Surrogate-model predictions

Formula  Space group  System  Theory  Migration barrier [eV]
Al  -  diffusion of Al-site Ti via Al vacancies  ML-predicted r2SCAN  1.51
Si  -  diffusion of Si-site Au via Si vacancies, q=+1  ML-predicted HSE06  1.18
bixbyite Y₂O₃  -  W diffusing interstitially, q=+1  estimated r2SCAN  1.95
Sc2O3  Ia-3  Be migration by the interstitial mechanism, bixbyite, charge +2  ML-predicted r2SCAN  1.91
AlAs  F-43m  Ga migration by the interstitial mechanism, zinc-blende, charge +1  surrogate HSE06  1.22
SnO2  P42/mnm  Fe migration by the interstitial mechanism, rutile, charge +1  surrogate r2SCAN  0.23
ordered crystalline ZnGaInO₄  -  Y diffusing interstitially, q=+3  ML-estimated r2SCAN  1.53
ZnTe  -  Sb diffusing interstitially, q=+1  ML-estimated HSE06  0.65
SiC  P63mc  Mn migration by the vacancy mechanism, 4H, on C's site, paired with a vacancy of C, charge 0  ML-HSE06  4.49
rock-salt TaC  -  diffusion of Ta-site Ag via Ta vacancies  ML-predicted r2SCAN  4.17
monoclinic ZrO₂  -  diffusion of O-site Te via O vacancies, q=+2  ML-predicted r2SCAN  2.73
bulk 2H-WSe₂  -  Ru diffusing interstitially, q=+2  ML-estimated r2SCAN  1.45
anatase TiO₂  -  diffusion of Ti-site Re via Ti vacancies, q=-1  ML-predicted HSE06  2.86
rhombohedral AlLaO₃  -  Sb diffusing interstitially, q=+3  ML-estimated HSE06  1.86
fluorite-type CaF₂  -  Ge diffusing interstitially, q=+2  ML-predicted r2SCAN  1.7
zircon-type HfSiO₄  -  Sb diffusing interstitially, q=+5  ML-HSE06  2.12
zinc-blende BAs  -  H diffusing interstitially, q=+1  ML-r2SCAN  0.74
ordered ferroelectric Hf₀.₅Zr₀.₅O₂  -  Bi diffusing interstitially, q=+3  ML-predicted r2SCAN  1.91
WC-type TaN  -  diffusion of Ta-site Ba via Ta vacancies  ML-r2SCAN  4.14
GeO2  P3121  Mo migration by the interstitial mechanism, α-quartz, charge +3  surrogate r2SCAN  0.93
GaSb  -  Zr diffusing interstitially, q=+2  estimated HSE06  1.62
MgO  Fm-3m  Bi migration by the interstitial mechanism, rock-salt, charge +3  ML-r2SCAN  2.14
rhombohedral YOF  -  C diffusing interstitially, q=0  ML-estimated HSE06  1.6
InP  -  Al diffusing interstitially, q=+1  ML-predicted r2SCAN  1.2
Al2O3  C2/m  Te migration by the vacancy mechanism, θ-phase, on O's site, paired with a vacancy of O, charge +2  estimated r2SCAN  3.07
hcp Ti  -  diffusion of Ti-site P via Ti vacancies  estimated r2SCAN  1.14
GaN  -  Ag diffusing interstitially, q=+1  ML-HSE06  0.78
orthorhombic NiSi  -  diffusion of Si-site Ge via Si vacancies  ML-predicted r2SCAN  1.69
tetragonal TiSrO₃  -  As diffusing interstitially, q=+5  ML-r2SCAN  1.86
ordered zinc-blende In₀.₅Ga₀.₅As  -  Cr diffusing interstitially, q=+2  surrogate r2SCAN  0.6
polar orthorhombic HfO₂  -  diffusion of Hf-site Y via Hf vacancies, q=-5  surrogate r2SCAN  2.68
CdTe  -  Pt diffusing interstitially, q=0  ML-estimated r2SCAN  0.59